orthorhombic Y2In4CoPd (space group Amm2, orthorhombic)
functional: ML-r²SCAN
spin polarization at the Fermi level: -5 %

triclinic Zr2Sc3Ta3Fe4Co8Ni16 (space group P-1, triclinic)
functional: ML-r²SCAN
spin polarization at the Fermi level: -39 %

tetragonal Y3ScNb6V2Si8 (space group P4mm, tetragonal)
functional: ML-r²SCAN
spin polarization at the Fermi level: 9 %

cubic CrRhTa2 (space group Fm-3m, cubic)
functional: ML-r²SCAN
spin polarization at the Fermi level: 6 %